Surrogate-model predictions

* Pm-3m PrMg(110) on Pna21 CdP2(100): ML-estimated r2SCAN+rVV10 (remark: this method failed a lab check: work of separation) work of interfacial separation 1.54 J/m²
* trigonal Tm$_{2}$O$_{2}$S(01$\bar{1}$1) covered by tetragonal CuAu(101): ML-estimated r2SCAN+rVV10 (remark: this method failed a lab check: work of separation) work of interfacial separation 1.2 J/m²